These calculated values have been blurred a little, so none is exact

We ran approximate HSE06 hybrid DFT on a pair made of a F-for-O substitution and a N-for-O substitution in monoclinic hafnium dioxide (#14) (remark: F_O–N_O(+6) may not be converged) and found that its charge-state transition level (+6/+5) referenced to the VBM is 0.87 eV.